Estimates from a network trained on simulations (not calculations).

| Formula | Space group | System | Functional | Remark | Result |
|---|---|---|---|---|---|
| F in Ni at 850 K | - | - | ML-DFT-r2SCAN | - | grain-boundary segregation free energy ΔG_seg -1.41 eV |
| BaGe₇P₁₂ | R3̄, no. 148 | temperature: 300 | ML-r2SCAN+rVV10 | - | κL (avg., isotopically pure, 300 K, r2SCAN-BTE) 3.4 W m⁻¹ K⁻¹ |
| Sr₂Ag(PO₄)₂ | P2₁2₁2, no. 18 | - | ML-r2SCAN, quasi-harmonic to first order | - | r²SCAN orientation-averaged coefficient of linear thermal expansion at 300 K 10.5 10⁻⁶/K |
| TaV₅Ag₆ | P2/m, no. 10 | - | ML-DFT-r2SCAN | - | predicted band-gap energy 0.00 eV |
| La₃In₂Ag₅Rh | Cccm, no. 66 | - | ML-DFT-r2SCAN | - | αV/3 at 300 K 15.9 10⁻⁶/K |
| I4/mcm TlGaSe₂ (211) with a Pm3̄m TaIr₃ (100) overlayer | - | - | ML-r2SCAN+rVV10 with HSE06 band edges | this method failed a lab check | n-SBH 0.23 eV |
| ScRh/GaN (0001) interface | - | - | ML-r2SCAN with HSE06 band edges | this method failed a lab check | n-SBH 0.71 eV |
| Mg₀.₅₂Hf₀.₃₄La₀.₁₄O₁.₄₁ glass | - | - | ML-DFT-r2SCAN | a learned potential made the glass | total dielectric constant (electronic + ionic) 16.5 |
| Ta(110) on MgSiN2(100) (β-NaFeO2 structure) | - | - | ML-r2SCAN+rVV10 with HSE06 band edges | - | n-SBH 2.60 eV |
| Y₂Pt₂Ge | C2/c, no. 15 | - | ML-DFT-r2SCAN | - | heat of formation -1.19 eV/atom |
| Al₀.₄₉Si₀.₃₉Sc₀.₁₂O₁.₆₉₅ glass | - | - | ML-DFT-r2SCAN | a learned potential made the glass | predicted Eg including tail states 4.32 eV |
| Mn₄PdAgGa₂ | R3̄m, no. 166 | - | ML-DFT-r2SCAN | - | plasma frequency 4.19 eV |
| Ti3Co2Ag | P4/mmm | - | ML-DFT-r2SCAN | - | K0 138 GPa |
| LiLaS2 | R-3m | - | ML-DFT-r2SCAN | - | r2SCAN electronic dielectric constant 5.37 |
| BiSbTe₃(123̄2) slab | R3m, no. 160 | from the bulk band edges | ML-DFT-HSE06 | - | VBM depth below vacuum 4.88 eV |
| Ni-lizardite (Ni₃Si₂O₅(OH)₄) | - | - | ML-DFT-r2SCAN | - | heat of formation -1.78 eV/atom |
| BaAuBeF₇ | P2₁/c, no. 14 | - | ML-DFT-r2SCAN | - | predicted band-gap energy 2.68 eV |
| Y6Ge2AsS3 | C2/m | - | ML-DFT-r2SCAN | - | plasma frequency 3.20 eV |
| a-SiO₂/a-HfO₂ interface with La–Sc oxide interlayer (cation ratio 75:25) | - | - | ML-DFT-r2SCAN | a learned potential made the glass; this method failed a lab check; the HfO2 is largely crystalline | Vt shift -0.540 V |
| AuGePdP3 | Cm | - | ML-DFT-r2SCAN | - | predicted band-gap energy 0.00 eV |
| I4₁/amd WB (001)/P4₂/mnm ZnSb₂O₆ (101) interface, coincidence cell 2 | - | - | ML-r2SCAN+rVV10 | this method failed a lab check | work of separation per unit area 2.04 J/m2 |
| CaSnO₃ (001)–W (110) interface | - | - | ML-r2SCAN+rVV10 with HSE06 band edges | - | n-SBH 0.24 eV |
| ordered Mg₂Ge₀.₀₆₂₅Si₀.₉₃₇₅ | Im3̄m, no. 229 | - | ML-DFT-r2SCAN | without LO-TO splitting | highest-frequency Γ mode without LO–TO splitting 349 1/cm |
| SiZrCaOxNy glass (Si:Zr:Ca = 44:33:23, O:N = 68:32) | - | - | ML-r2SCAN+rVV10 | a learned potential made the glass | Young's modulus of elasticity 111 GPa |